At the ML-r2SCAN+rVV10 with HSE06 band edges level, SrGd2O4 (001) on a BaTe (100) substrate (remark: 4f levels left out) shows a valence band step from BaTe to SrGd2O4 of -1.81 eV.